Estimated by a model fitted to DFT

ML-HSE06 predicts that the Sn_Hf-Mn_i complex in monoclinic HfO2 (remark: shallow levels aren't counted) has a 0/-1 ionization level above the VBM of 4.27 eV.
ML-estimated HSE06 predicts that interstitial F and one Na atom in an interstitial position on neighbouring sites in α-quartz SiO2 (remark: shallow levels aren't counted) has a 0/-2 level relative to the VBM of 7.52 eV.
surrogate HSE06 predicts that palladium at a silicon site next to yttrium at a silicon site in silicon has a binding energy of the pair in charge state 0 of 1.33 eV.
surrogate HSE06 predicts that Al at a C site beside Ag on the Si site in 4H-SiC (remark: shallow levels aren't counted) has a -1/-2 charge-state transition energy above the VBM of 2.05 eV.